# Learned estimates of DFT results for materials that may not exist (not first-principles results)

| Crystal | Space group | Method | Remark | Result |
|---|---|---|---|---|
| monolayer GaTe on Hf(10-10) | - | ML-r²SCAN+rVV10 with HSE06 band edges | this method failed a lab check | φBn 1.2 eV |
| Y3ZnSiAs3S | P-62m | ML-r²SCAN | - | bulk modulus K 81 GPa |
| C2/m Lu2Si2O7(010) on Fm-3m SnTe(111) | - | ML-r²SCAN+rVV10 with HSE06 band edges | - | valence band offset of Lu2Si2O7 with respect to SnTe -4.0 eV |
| amorphous Al2O3 with a crystalline NbNiN2 metal gate | - | ML-r²SCAN | a learned potential made the glass | unrelaxed interfacial separation energy per unit area 1.4 J m⁻² |